Estimated by a model fitted to DFT

We ran surrogate r2SCAN+rVV10 on β-W (100) covered by β-Ta2N (10-10) and found that its work of separation is 6.05 J/m^2.